Surrogate-model predictions

Pm-3n Nb3Sn(110) on Cmcm Zr3AlN(010) by ML-predicted r2SCAN+rVV10 -> interface separation energy 4.3 J/m²